ML estimates for materials that may not exist.

## C13H11NO4 (P-1), neutral O vacancy, O-rich
ML-r2SCAN+rVV10 results
formation enthalpy: 2.13 eV

## Zr₂Sc₂Al₃Rh (P6₃mc, No. 186), (10-10) surface plane
ML-r2SCAN results
E_surf: 1.66 J/m^2

## Ti4O2SeS (P-6m2)
ML-r2SCAN results
bulk elastic modulus: 168 GPa

## Zr₆C₄As (Cmcm, No. 63)
ML-r2SCAN results
E_form: -1.06 eV atom⁻¹

## V₂TeO₈ (Cm, No. 8), point defect Mo_V
ML-r2SCAN with HSE06 band edges results
remark: further charges may be stable
acceptor ionization energy (0/-): 2.96 eV

## SnO₂ (P4₂/mnm, No. 136), point defect Ni_Sn
ML-HSE06 results
remark: further charges may be stable
acceptor ionization energy (0/-): 1.39 eV

## single-layer SnO on a TiS₂ electrode
ML-r2SCAN+rVV10 results
rigid work of separation: 0.25 J/m^2

## NaVSe₂ (P2₁/m, No. 11)
ML-HSE06 with spin-orbit coupling where it matters, averaged at 300 K, over all directions results
average effective mass of holes with the HSE06 hybrid functional: 1.61 m_e

## single-layer GaTe on a Cr(110) electrode
ML-r2SCAN+rVV10 results
rigid work of separation: 1.34 J/m^2

## Hg₅Ga₆O₁₄ (Cmc2₁, No. 36)
ML-r2SCAN results
hole effective mass: 5.9 m_e

## SmHfF₇ (P2₁, No. 4)
ML-r2SCAN+rVV10 results
hole effective mass: 20.0 m_e

## amorphous Si59Bi31Ti10 oxide
ML-r2SCAN+rVV10 results
remark: a learned potential made the glass
formation energy per atom (E_form): -2.56 eV atom⁻¹

## K2NaMnO4 (Fddd)
ML-r2SCAN results
ion-clamped dielectric constant (r²SCAN): 2.95

## Sm₃NiAlS₇ (P6₃, No. 173)
ML-DD-r2SCANH with spin-orbit coupling results
remark: 4f levels left out
estimated E_gap: 2.89 eV

## PbHfO₃/AgNbO₃ heterojunction (substrate: Ba₀.₅Pb₀.₅Sn₀.₅Ti₀.₅O₃(001))
an ML model of a dielectric-dependent hybrid with spin–orbit coupling results
remark: this method failed a lab check
valence band offset ΔEv (positive if lower in the second layer): 0.05 eV

## CaNb₂O₄ (I4₁/a, No. 88), O vacancy diffusion, ion charge: -2, path: the easiest
ML-r2SCAN on a learned potential's paths results
activation energy for migration: 1.24 eV

## Cs2Sr2BiSb (P4mm)
ML-r2SCAN+rVV10 results
remark: without LO-TO splitting
maximum zone-center phonon frequency (no LO-TO splitting): 137 1/cm

## Cr₂O₂(SO₃) (P2₁/c, No. 14), (013) surface plane
ML-r2SCAN results
IP: 5.27 eV

## Ca₂Zr₆Zn₂SbN₅ (P4/mmm, No. 123)
ML-r2SCAN+rVV10 results
ħω_p: 3.15 eV

## ordered Sr₀.₂₅Ca₁.₇₅Zr₃O₈ (Cm, No. 8)
ML-r2SCAN results
shear modulus G: 48.6 GPa

## CsRbKI₃ (P2₁/m, No. 11)
ML-r2SCAN+rVV10 results
E_form: -1.67 eV atom⁻¹

## glassy ZrSiAlYON (13.4 at.% Zr, 13.4 at.% Si, 7.6 at.% Al, 1.8 at.% Y, 55.4 at.% O and 8.3 at.% N)
ML-r2SCAN+rVV10 results
remark: a learned potential made the glass
E-modulus: 118 GPa

## YIr₂ (Fd-3m, No. 227)
ML-r2SCAN results
intrinsic resistivity at 300 K: 81 μΩ-cm

## Sr₆Hf₅ (Immm, No. 71)
ML-r2SCAN results
bulk elastic modulus: 25.3 GPa

## Pb₂CdNpO₆ (P2₁/c, No. 14)
ML-r2SCAN+U results
estimated E_gap: 2.04 eV

## VCo3PtRh2 (C2221)
ML-r2SCAN results
estimated E_gap: 0.00 eV

## LiAgBeSiS₄ (I-4, No. 82)
ML-r2SCAN results
me*: 0.53 m_e

## CsCuGeAsSe₄ (P-1, No. 2)
ML-HSE06 results
estimated E_gap: 1.98 eV

## bilayer Ca₃Cu₂O₄Br₂
ML-r2SCAN+rVV10 results
remark: this method failed a lab check
reversible work of separation per unit interface area: 0.301 J/m^2

## Al₂Te₅ (C2/m, No. 12), point defect Sb_Te
ML-r2SCAN+rVV10 with HSE06 band edges results
remark: further charges may be stable
acceptor ionization energy (0/-): 0.73 eV

## CdBeSe₂ (I-42d, No. 122), point defect Cu_Se
an ML model of the study of a defect (r2SCAN, against HSE06's band edges, with one trapped carrier's self-interaction removed) results
remark: further charges may be stable
defect formation energy at mid-gap under the most favorable growth conditions: 2.13 eV

## hexagonal YInO₃ (P6₃cm, No. 185), (21-30) surface plane
ML-r2SCAN results
IP: 5.75 eV